Estimates, from a fitted model

Table. ML-estimated band-gap energy [eV].
B9P7Pd | 1.86
P0.94Ge0.06 | 1.18
SrY2S4 | 3.04
LaHO2 | 5.35
SrSn2S5 | 2.09
TiO1.95Se0.05 | 2.86
Rb2Sn0.89Sm0.09I5.91 | 1.28
Ba2As1.42Bi0.58Se5 | 1.23
K2TcS2(H2O)2 | 2.27
Ag0.99Cu0.01CdAsS3 | 2.11
KAlSn2O6 | 4.15
Ti0.9063V0.1007S2 | 0.57
Sn1.88Ge0.12S3 | 1.33
Mn3Er2(SbS4)4 | 1.28
La3CuBr11 | 2.55
Bi0.21Sb1.79Te3 | 0.22